{"compound": "SrInAlS4", "space_group": "Cmcm", "system": "neutral In vacancy, In-rich", "method": "ML-r²SCAN+rVV10", "defect formation energy [eV]": 4.32}